{"compound": "amorphous Sc₂O₃–SiO₂–MgO (29 mol% Sc₂O₃, 43.9 mol% SiO₂, 27.1 mol% MgO)", "method": "ML-hybrid DFT (HSE06)", "remark": "a learned potential made the glass", "predicted gap with tail states [eV]": 5.44}